ML-DFT-r2SCAN predicts that amorphous Ta29Ni71 (remark: a learned potential made the glass) has a mean coordination of 12.1.

ML-r2SCAN+rVV10 predicts that SrPbSiSe4 (P2_1/m, no. 11) has a cohesive energy Ec including the spin-orbit interaction of 3.84 eV atom⁻¹.

ML-DFT-r2SCAN gives CuCoGe2 (I4/mmm) an energy advantage of parallel spin alignment over the best alternative arrangement of -7 meV per magnetic atom.

ML-DFT-r2SCAN gives Zr3WRe5 (Cmcm, no. 63) an elastic tensor component C11 of 367 GPa.